## PbTbF5 (P4/mmm)
ML-DFT-r2SCAN results
hole effective mass mh*: 2.05 m0

## Ge3AsS6 (P21/m)
ML-r2SCAN+rVV10 results
bare plasma frequency ωpl: 1.54 eV